{"compound": "Co76La13P11 glass", "method": "ML-r2SCAN meta-GGA", "remark": "a learned potential made the glass", "gravimetric density [g/cm3]": 7.73}
{"compound": "amorphous (ZrO2)0.337(Al2O3)0.163(HfO2)0.256(SiO2)0.244", "method": "ML-r2SCAN+rVV10", "remark": "a learned potential made the glass", "gravimetric density [g/cm3]": 5.18}
{"compound": "amorphous La31Sb7Se62", "method": "ML-r2SCAN+rVV10", "remark": "a learned potential made the glass", "gravimetric density [g/cm3]": 5.74}
{"compound": "amorphous Mo50Si44Co6", "method": "ML-r2SCAN meta-GGA", "remark": "a learned potential made the glass", "gravimetric density [g/cm3]": 7.55}
{"compound": "amorphous Ga38Sn32In28Si2 oxide", "method": "ML-r2SCAN+rVV10", "remark": "a learned potential made the glass", "gravimetric density [g/cm3]": 6.17}
{"compound": "amorphous Ti42W8Si4N46", "method": "ML-r2SCAN meta-GGA", "remark": "a learned potential made the glass", "gravimetric density [g/cm3]": 6.06}
{"compound": "amorphous (SnO2)0.791(Ga2O3)0.145(ZnO)0.047(In2O3)0.017", "method": "ML-r2SCAN+rVV10", "remark": "a learned potential made the glass", "gravimetric density [g/cm3]": 6.33}
{"compound": "amorphous (SiO2)0.466(Nb2O5)0.184(BaO)0.307(Al2O3)0.043", "method": "ML-r2SCAN+rVV10", "remark": "a learned potential made the glass", "gravimetric density [g/cm3]": 3.94}
{"compound": "amorphous Si68Ni20Hf7Sc5 oxide", "method": "ML-r2SCAN+rVV10", "remark": "a learned potential made the glass", "gravimetric density [g/cm3]": 3.13}
{"compound": "amorphous Ta79Zr21 oxide", "method": "ML-r2SCAN+rVV10", "remark": "a learned potential made the glass", "gravimetric density [g/cm3]": 7.22}
{"compound": "amorphous Ga70Si23Te7", "method": "ML-r2SCAN+rVV10", "remark": "a learned potential made the glass", "gravimetric density [g/cm3]": 5.10}
{"compound": "amorphous Ga41Te37S22", "method": "ML-r2SCAN+rVV10", "remark": "a learned potential made the glass", "gravimetric density [g/cm3]": 4.79}
{"compound": "amorphous Sc0.75Sr0.25O0.294N0.72", "method": "ML-r2SCAN+rVV10", "remark": "a learned potential made the glass", "gravimetric density [g/cm3]": 3.90}
{"compound": "amorphous W3Te81Se16", "method": "ML-r2SCAN+rVV10", "remark": "a learned potential made the glass", "gravimetric density [g/cm3]": 5.59}
{"compound": "amorphous Mg56Si26Co11Zr7 oxide", "method": "ML-r2SCAN+rVV10", "remark": "a learned potential made the glass", "gravimetric density [g/cm3]": 3.34}
{"compound": "amorphous (SnO2)0.686(Ga2O3)0.183(GeO2)0.13", "method": "ML-r2SCAN+rVV10", "remark": "a learned potential made the glass", "gravimetric density [g/cm3]": 6.05}